{"compound": "I-42d AgInSe2(110) on P21/c SrBiO3(10-1)", "method": "ML-r2SCAN+rVV10", "remark": "this method failed a lab check", "work of separation [J/m²]": 1.15}
{"compound": "Hf2Si/AlGaN2 (0001) Schottky junction", "method": "ML-r2SCAN meta-GGA", "interface energy [J/m²]": -0.63}
{"compound": "Mo3NaO8", "space_group": "#12", "system": "(021) face, from the bulk band edges", "method": "ML-r2SCAN+U", "ionization potential [eV]": 6.95}
{"compound": "ordered Ge0.3125Si0.6875", "space_group": "#1", "system": "Sb substitutional on Ge (Sb(Ge))", "method": "ML-DD-RSH-CAM", "remark": "further charges may be stable", "transition level above valence band (+1/0) [eV]": 1.04}